At the ML-r2SCAN+rVV10 with HSE06 band edges level, monolayer SnSe2 on a TiC (100) electrode (remark: this method failed a lab check) shows an electron barrier of 0.08 eV.
According to ML-r2SCAN+rVV10 with HSE06 band edges, monolayer BiOI on As(0001) (remark: this method failed a lab check) has an electron barrier of -0.18 eV.
According to ML-r2SCAN+rVV10 with HSE06 band edges, monolayer antimonene on a CoSi2 (111) electrode (remark: this method failed a lab check) has an electron barrier of 1.02 eV.
According to ML-r2SCAN+rVV10 with HSE06 band edges, monolayer PdSe2 on a Ta2Se electrode (remark: this method failed a lab check) has an electron barrier of 0.60 eV.
According to ML-r2SCAN+rVV10 with HSE06 band edges, monolayer PdSe2 on a RuO2 (110) electrode (remark: this method failed a lab check) has an electron barrier of 1.33 eV.
According to ML-r2SCAN+rVV10 with HSE06 band edges, monolayer MoSe2 on a Ti (0001) electrode (remark: this method failed a lab check) has an electron barrier of 0.78 eV.
According to ML-r2SCAN+rVV10 with HSE06 band edges, monolayer SnSe on a Ti3C2Cl2 electrode (remark: this method failed a lab check) has an electron barrier of 1.31 eV.
According to ML-r2SCAN+rVV10 with HSE06 band edges, monolayer MoSe2 on a Pt (111) electrode (remark: this method failed a lab check) has an electron barrier of 1.02 eV.
According to ML-r2SCAN+rVV10 with HSE06 band edges, monolayer InSe on PdTe2 (remark: this method failed a lab check) has an electron barrier of 0.66 eV.
At the ML-r2SCAN+rVV10 with HSE06 band edges level, monolayer MoSSe (Se side down) on a NbSe2 electrode (remark: this method failed a lab check) shows an electron barrier of 1.73 eV.
According to ML-r2SCAN+rVV10 with HSE06 band edges, monolayer PtSe2 on an IrO2 (110) electrode (remark: this method failed a lab check) has an electron barrier of 1.06 eV.
At the ML-r2SCAN+rVV10 with HSE06 band edges level, monolayer MoSe2 on a VS2 electrode (remark: this method failed a lab check) shows an electron barrier of 1.51 eV.
According to ML-r2SCAN+rVV10 with HSE06 band edges, monolayer MoTe2 on a Ti (0001) electrode (remark: this method failed a lab check) has an electron barrier of 0.62 eV.
At the ML-r2SCAN+rVV10 with HSE06 band edges level, monolayer PbI2 on a Zn (0001) electrode (remark: this method failed a lab check) shows an electron barrier of -0.02 eV.
According to ML-r2SCAN+rVV10 with HSE06 band edges, monolayer ZrS2 on Ir(100) (remark: this method failed a lab check) has an electron barrier of 0.75 eV.
According to ML-r2SCAN+rVV10 with HSE06 band edges, monolayer antimonene on VTe2 (remark: this method failed a lab check) has an electron barrier of 1.23 eV.
At the ML-r2SCAN+rVV10 with HSE06 band edges level, monolayer Bi2Te3 on a Td-MoTe2 electrode (remark: this method failed a lab check) shows an electron barrier of -0.20 eV.
According to ML-r2SCAN+rVV10 with HSE06 band edges, monolayer PbI2 on a RuAl (110) electrode (remark: this method failed a lab check) has an electron barrier of 0.72 eV.
At the ML-r2SCAN+rVV10 with HSE06 band edges level, monolayer GaTe on Pt3Sn(111) (remark: this method failed a lab check) shows an electron barrier of 0.75 eV.
According to ML-r2SCAN+rVV10 with HSE06 band edges, monolayer WSSe (Se side down) on a Sn (100) electrode (remark: this method failed a lab check) has an electron barrier of 1.04 eV.
According to ML-r2SCAN+rVV10 with HSE06 band edges, monolayer MoSe2 on Rh(110) (remark: this method failed a lab check) has an electron barrier of 0.87 eV.
According to ML-r2SCAN+rVV10 with HSE06 band edges, monolayer GaSe on a Ca2N electrode (remark: this method failed a lab check) has an electron barrier of 0.59 eV.
At the ML-r2SCAN+rVV10 with HSE06 band edges level, monolayer ZrS3 on HfN(100) (remark: this method failed a lab check) shows an electron barrier of 0.14 eV.
According to ML-r2SCAN+rVV10 with HSE06 band edges, monolayer MoSSe (Se side down) on a ZrSiS electrode (remark: this method failed a lab check) has an electron barrier of 1.25 eV.